# Properties predicted by machine learning for real and hypothetical materials (not calculations)

ML-r2SCAN+rVV10 run on K4CdBr6 (R-3c), (01-12)-oriented surface finished: scalar surface stress ½ Tr f (positive if tensile) = 0.1 N/m
ML-r2SCAN+U run on Ge3SbAs4P2O24 (R3) finished: hydrostatic bulk modulus = 75 GPa